{"compound": "ZrCl₂(0001) [R3m] on a GeTe(11-20) [R3m] substrate", "method": "ML-r2SCAN+rVV10", "remark": "this method failed a lab check", "work of separation [J/m²]": 0.21}
{"compound": "melt-quenched amorphous 47.5Al₂O₃–19.2B₂O₃–23.3GeO₂–10SrO (mol%)", "method": "ML-r2SCAN+rVV10", "remark": "a learned potential made the glass", "density [g/cm³]": 3.23}